Rough figures, taken from calculations and perturbed at random

Crystal  Symmetry  System  Method  Remark  Result
w-AlN  -  nearest-neighbour pair of B on the Al sublattice and Sc occupying one Al site  approximate HSE06  -  neutral-state association energy -0.11 eV
bulk hexagonal BN  -  vacancy left by a missing B atom in the first coordination shell of substitutional C on the N site  approximate HSE06  C_N–v_B can rearrange into a lower defect; v_B can rearrange into a lower defect  pair binding energy at total charge -1 1.24 eV
rutile SnO2  P42/mnm  Ga at a site normally held by Sn adjacent to an empty O lattice site  approximate HSE06  -  complex binding energy with E_F at the conduction band's bottom 0.75 eV
4H-SiC  -  Mg at a site normally held by Si immediately neighbouring one H atom in an interstitial position  approximate HSE06  -  association energy for Mg_Si(-1) + H_i(+1) → Mg_Si–H_i(0) 1.64 eV
SiGe, ordered as zinc blende (the real alloy is random)  -  Sb replacing a Si atom paired with a vacant Ge site  approximate HSE06  Sb_Si–v_Ge(-2) can rearrange into a lower defect; Sb_Si–v_Ge can rearrange into a lower defect; v_Ge(-3) can rearrange into a lower defect  stabilization energy of the pair in Sb_Si(+1) + v_Ge(-3) → Sb_Si–v_Ge(-2) 1.92 eV
Hf0.5Zr0.5O2 in hafnia's polar orthorhombic form, with Hf and Zr in alternate (001) planes  -  La on Zr's site next to Y on Zr's site  approximate HSE06  the host may rearrange around La_Zr–Y_Zr(+2); the host may rearrange around La_Zr(+2)  binding energy of the complex formed via La_Zr(+2) + Y_Zr(0) → La_Zr–Y_Zr(+2) 0.67 eV
ferroelectric orthorhombic HfO2  -  single Ta atom replacing Hf as a nearest neighbour of the Sr_Hf substitutional defect  approximate HSE06  some electrons of Sr_Hf–Ta_Hf(-4) may be the host's own  binding energy (positive if they attract) (Sr_Hf(-2) + Ta_Hf(-2) → Sr_Hf–Ta_Hf(-4)) 0.29 eV
β-Ga2O3  C2/m  substitutional Ca on the Ga sublattice next to an extra, interstitial Ga atom  approximate HSE06  -  binding energy (positive if they attract) (Ca_Ga(-1) + Ga_i(+3) → Ca_Ga–Ga_i(+2)) 1.68 eV
bulk 2H-WSe2  -  O_Se-V_Se pair  approximate HSE06  -  binding energy with pair and constituents neutral 0.59 eV
2H-MoS2  P63/mmc  F_S substitution paired with titanium replacing a molybdenum atom  approximate HSE06  -  binding energy of the pair in charge state 0 1.02 eV
hexagonal GaN  -  Ca on Ga's site next to interstitial F  approximate HSE06  Ca_Ga–F_i can rearrange into a lower defect; F_i can rearrange into a lower defect  binding energy associated with Ca_Ga(-1) + F_i(0) → Ca_Ga–F_i(-1) 0.63 eV
α-Al2O3  -  first-neighbour pair formed by one Ti atom in place of a host Al atom and a single La atom replacing Al  approximate HSE06  -  Fermi-level-dependent binding energy at mid-gap 0.37 eV
bixbyite In2O3  -  single Zn atom replacing In directly beside substitutional Hf on the In site  approximate HSE06  -  neutral-state association energy 2.28 eV
wurtzite ZnO  P63mc  first-neighbour pair formed by Sn substituting for Zn and a vacancy on the O sublattice  approximate HSE06  Sn_Zn–v_O(+4) may not be converged  binding energy (positive if they attract) (Fermi level at the valence band's top) -2.28 eV
α-quartz SiO2  -  As on the Si sublattice with As on the Si sublattice as its nearest neighbour  approximate HSE06  the host may rearrange around As_Si–As_Si(0)  binding energy of the neutral pair 2.15 eV
diamond cubic Si  -  Ge on Si's site next to interstitial Li  approximate HSE06  -  Fermi-level-dependent binding energy at the conduction band's bottom -0.06 eV
wurtzite BeO  -  Be vacancy beside F replacing an O atom  approximate HSE06  -  binding energy of the complex formed via F_O(+1) + v_Be(-2) → F_O–v_Be(-1) 2.16 eV
monoclinic ZrO2  -  Sc on Zr's site next to a vacancy of O  approximate HSE06  -  binding energy (positive if they attract) (between neutral defects) 4.06 eV
zircon, ZrSiO4  -  nearest-neighbor pair of P on the Si site and a P_Si substitution  approximate HSE06  -  binding energy (positive if they attract) (P_Si(+1) + P_Si(+1) → P_Si–P_Si(+2)) -0.72 eV
alpha-quartz GeO2  -  complex of an Y_Ge substitution and an O vacancy  approximate HSE06  Y_Ge can rearrange into a lower defect  binding energy in the neutral charge state 2.46 eV
diamond  -  O substituting for C and one O atom in place of a host C atom side by side  approximate HSE06  -  binding energy (Fermi level at mid-gap) 4.67 eV
sinoite (Si2N2O)  -  F at a site normally held by O immediately neighbouring a vacant N site  approximate HSE06  F_O–v_N can rearrange into a lower defect; v_N can rearrange into a lower defect  pair binding energy (F_O(-1) + v_N(-1) → F_O–v_N(-2)) -0.3 eV
cubic Sc2O3  Ia-3  nitrogen on the oxygen site next to a hydrogen atom at an interstitial site  approximate HSE06  -  binding energy (positive if they attract) (N_O(-1) + H_i(-1) → N_O–H_i(-2)) -0.27 eV
crystalline InGaZnO4, with Ga and Zn ordered in rows  -  tin substituting for gallium next to a missing gallium atom  approximate HSE06  the host may rearrange around Sn_Ga–v_Ga(+1); the host may rearrange around v_Ga(0); v_Ga can rearrange into a lower defect  charge-conserving binding energy for Sn_Ga(+1) + v_Ga(0) → Sn_Ga–v_Ga(+1) 0.08 eV